Machine-learned estimates follow: all values approximate what the named method would give, and none is a calculation or measurement. Some random noise has been added.

The ML-estimated r2SCAN+rVV10 result for the relaxed work of separation of NiGe(011) covered first with an amount of H equivalent to 0.86 ML and then with RuAl(110) (remark: this method has passed no lab check, and failed one on pairs that react) is 1.5 J m⁻².
Estimated impurity-modified work of separation for Sc(0001) on B-terminated ZrB2(0001) with C at a dose of 1.6e14 cm^-2 trapped beneath the film (remark: not checked against measurements) (ML-estimated r2SCAN): about 5.8 J m⁻².
Within the ML-estimated r2SCAN approximation, the work of separation (relaxed, with the impurity staying on whichever surface gives the lower energy) for Ir(111)/quartz-structured GeO2(0001) with 1.2e15 H atoms per square centimetre between film and substrate (remark: not checked against measurements) takes the value 0.2 J m⁻².
Note that the ML-estimated r2SCAN+rVV10 relaxed work of separation (cost per unit area of detaching the film, with the impurity on the more favourable face) for the Au(111)-on-LaGaO3(010) interface carrying 3.3 atoms/nm² of N (remark: this method failed a lab check: a work of adhesion's change between two substrates) is 1.5 J m⁻².
Question: For the interface between Ru(0001) and tetragonal zirconia-structured HfO2(001) containing 9.2 atoms/nm² of C (remark: this method failed a lab check: a work of adhesion's change between two substrates), what is the relaxed adhesion energy (work per area to split the interface, minimized over which surface keeps the impurity) in ML-estimated r2SCAN+rVV10? Answer: 1.23 J m⁻².
When the Cd(0001)/B-terminated HfB2(0001) boundary decorated with an amount of Al equivalent to 0.46 ML (remark: this method has passed no lab check, and failed one on pairs that react) is treated with ML-estimated r2SCAN+rVV10, the interfacial work of separation (both surfaces relaxed, impurity retained by the one that binds it more strongly) is 2.0 J m⁻².
The table lists the ML-estimated r2SCAN relaxed separation work (lower of the values for leaving the impurity on the film or on the substrate) for TiN(001) deposited over H at 0.61 monolayer coverage on C-terminated W2C(110) (remark: not checked against measurements) as 0.28 J m⁻².
The interfacial work of separation (both surfaces relaxed, impurity retained by the one that binds it more strongly) that ML-estimated r2SCAN+rVV10 assigns to the Sn(100)/α-cristobalite-structured SiO2(111) interface with an amount of Cl equivalent to 1/3 ML (remark: this method failed a lab check: a work of adhesion's change between two substrates) is 0.47 J m⁻².
In the case of the Pd(111)/ZnO(11-20) interface after the addition of a sheet density of 1.3e15 O atoms per cm² (remark: not checked against measurements), the relaxed work of separation (impurity left on the energetically preferred surface) from ML-estimated r2SCAN is about 0.78 J m⁻².
With ML-estimated r2SCAN+rVV10, the work of separation (relaxed separated slabs minus the joined interface, per unit area, with the impurity on its preferred side) for the Pt(001)-on-ZrSiO4(100) interface carrying 1.20 ML of Cl (remark: this method failed a lab check: a work of adhesion's change between two substrates) is 0.4 J m⁻².
The ML-estimated r2SCAN prediction for the interfacial work of separation (both surfaces relaxed, impurity retained by the one that binds it more strongly) of WO2(111) coated with Ag(001), with H at 0.38 monolayer coverage at the boundary (remark: not checked against measurements) is 0.6 J m⁻².
